Machine-learning estimates, not calculations

Pbcn V₂C(110) on an Im-3m W(110) substrate
functional: ML-estimated r²SCAN+rVV10
interface separation energy: 5.23 J m⁻²

Fddd TiSi₂(111) on a P6₃/mmc Pt₂B(0001) substrate
functional: ML-estimated r²SCAN+rVV10
interface separation energy: 3.26 J m⁻²

Fddd TiSi2(010) on R3m MoS2(0001)
functional: ML-estimated r²SCAN+rVV10
remark: this method failed a lab check: work of separation
interface separation energy: 0.51 J m⁻²

Fm-3m Pd(110) on a Pnma YCuS₂(001) substrate
functional: ML-estimated r²SCAN+rVV10
remark: this method failed a lab check: work of separation
interface separation energy: 1.37 J m⁻²

Fm-3m ThSe(100) on a Fd-3m ZnAl₂O₄(100) substrate
functional: ML-estimated r²SCAN+rVV10
remark: this method failed a lab check: work of separation
interface separation energy: 2.77 J m⁻²

R-3c Ga2O3(0001) on R-3m Bi2GeTe4(0001)
functional: ML-estimated r²SCAN+rVV10
interface separation energy: 0.36 J m⁻²

Fm-3m Co2MnGe(100) on Pbca PdSe2(001)
functional: ML-estimated r²SCAN+rVV10
remark: this method failed a lab check: work of separation
interface separation energy: 2.25 J m⁻²

Fm-3m YSb(100) on an Imm2 Cu₂GeTe₃(010) substrate
functional: ML-estimated r²SCAN+rVV10
interface separation energy: 0.71 J m⁻²

R3m NiS(11-20) on a P4/nmm LaOF(001) substrate
functional: ML-estimated r²SCAN+rVV10
remark: this method failed a lab check: work of separation
interface separation energy: 0.66 J m⁻²

Fm-3m ZrN(100) on a Pmn2₁ AgCd₂GaS₄(100) substrate
functional: ML-estimated r²SCAN+rVV10
remark: this method failed a lab check: work of separation
interface separation energy: 1.32 J m⁻²

P6₃/mmc WSe₂(0001) on an I4₁/amd ScPO₄(100) substrate
functional: ML-estimated r²SCAN+rVV10
interface separation energy: 0.32 J m⁻²

Fm-3m Ca(110) on a P4/mmm FeNi(001) substrate
functional: ML-estimated r²SCAN+rVV10
interface separation energy: 2.23 J m⁻²